{"compound": "1L ZrNCl supported on graphite", "method": "ML-r2SCAN+rVV10 with HSE06 band edges", "remark": "this method failed a lab check", "electron barrier [eV]": 0.2}
{"compound": "monolayer ZrS3 on Ni(110)", "method": "ML-r2SCAN+rVV10 with HSE06 band edges", "remark": "this method failed a lab check", "electron barrier [eV]": 0.3}